Task: estimate the ML-r²SCAN result for GaB12C2 (space group Imma).
Answer: Debye temperature θ$_{D}$ from the average phonon frequency 1317 K

Q: What does ML-r²SCAN give for NiPdSi2 (space group P21/m)?
A: The Debye temperature θ$_{D}$ from the average phonon frequency is 447 K.

Task: estimate the ML-r2SCAN+rVV10 result for C5H4SrN3O (space group Pnma).
Answer: Debye temperature θ$_{D}$ from the average phonon frequency 1839 K

Task: estimate the ML-r2SCAN+rVV10 result for tetragonal barium trisulfide (space group P$\bar{4}$2$_{1}$m, #113).
Answer: Debye temperature θ$_{D}$ from the average phonon frequency 368 K

Task: estimate the ML-r2SCAN+rVV10 result for orthorhombic Hg$_{2}$ZnTe$_{2}$S (space group Cmc2$_{1}$, #36).
Answer: Debye temperature θ$_{D}$ from the average phonon frequency 232 K

Task: estimate the ML-r²SCAN result for monoclinic ordered MgTi$_{0.5}$Zr$_{0.5}$O$_{3}$ (space group P2$_{1}$/c, #14).
Answer: Debye temperature θ$_{D}$ from the average phonon frequency 711 K

Task: estimate the ML-r²SCAN result for orthorhombic lithium metathiogermanate (space group Imm2, #44).
Answer: Debye temperature θ$_{D}$ from the average phonon frequency 501 K

Task: estimate the ML-r²SCAN result for rhombohedral AcLuO$_{3}$ (space group R$\bar{3}$, #148).
Answer: Debye temperature θ$_{D}$ from the average phonon frequency 504 K

Task: estimate the ML-r²SCAN result for cubic Li$_{2}$RhY (space group F$\bar{4}$3m, #216).
Answer: Debye temperature θ$_{D}$ from the average phonon frequency 399 K

Q: What does ML-r²SCAN give for trigonal InGeAsO$_{6}$ (space group P321, #150)?
A: The Debye temperature θ$_{D}$ from the average phonon frequency is 819 K.

Q: What does ML-r2SCAN+rVV10 give for W3Te4Se2 (space group P-6m2)?
A: The Debye temperature θ$_{D}$ from the average phonon frequency is 298 K.

Q: What does ML-r²SCAN give for cubic LaIr$_{3}$B (space group Pm$\bar{3}$m, #221)?
A: The Debye temperature θ$_{D}$ from the average phonon frequency is 376 K.